Estimates, from a fitted model

For each compound: ML-estimated fundamental band gap [eV]; ML-estimated shear modulus μ [GPa]; ML-estimated elastic modulus [GPa]
PdSe1.84Te0.16, 0.63 21.6 57
C2/c Sr0.95Ca0.05SnSiO5, 5.1 55 139
ZnAg2Br4, 3.6 5.9 16.2
CsPS6, 2.9 6.7 17.1
Rb5SnP3, 1.1 8.6 22.3
R-3m Mn0.95Sn0.05S, 2.6 35.2 87
MgS0.9O0.1, 5.1 53 128
Cd3As1.2P0.8, 0.18 22.5 58